Estimates, from a fitted model

compound | ML-estimated volume per atom [Å³]
R-3m ErCoMg4Ge2 19.21
Ca4BiTe3O12 15.92
Mn4S3Si2O7 14.19
YbH11Br2O6 11.10
Al0.77Ga0.23As0.56Sb0.44 25.2
InPt2Y 19.83
C2/c Ca6Ru3Br19 29.7
HfTl4Sb4Se4S6 26.8
Cs2K2Tm2S5 30.5
Li1.6Na0.4WH2O3F4 11.02
ErPtSn 21.0
CsErF4 18.44
MgH4C6S2Cl2 14.90
PrH3CSeO7 11.50
Cu5SrSb4 20.2
TeSBrF5 19.76